Estimated by a model fitted to DFT

| compound | symmetry | system | theory | result |
|---|---|---|---|---|
| monoclinic hafnium oxide | P2₁/c, No. 14 | Sr dopant on a Hf site complexed with an interstitial vanadium atom | ML-HSE06 | E_b (Sr_{Hf}²⁻ + vanadiumᵢ³⁺ ⇌ (Sr_{Hf}–vanadiumᵢ)⁺, energy cost of separating the pair) 1.9 eV |
| wurtzite aluminum nitride | - | Mg dopant on an Al site complexed with an interstitial Mn atom (Mg_{Al}–Mnᵢ) | ML-predicted HSE06 | E_b (Mg_{Al}⁻ + Mnᵢ⁰ ⇌ (Mg_{Al}–Mnᵢ)⁻, energy cost of separating the pair) 0.31 eV |
| α-Al2O3 | R-3c | Br on O's site next to Ti on Al's site | estimated HSE06 | E_b (Br_{O}⁺ + Ti_{Al}⁰ ⇌ (Br_{O}–Ti_{Al})⁺, energy cost of separating the pair) 0.24 eV |